| crystal | space group | functional | bulk modulus [GPa] |
|---|---|---|---|
| ordered Sr$_{4}$Hf$_{0.6}$Ti$_{0.4}$P$_{4}$ | C2/m | ML-r2SCAN+rVV10 | 47.2 |
| Mn2ReAs | P21/m | ML-r2SCAN meta-GGA | 119 |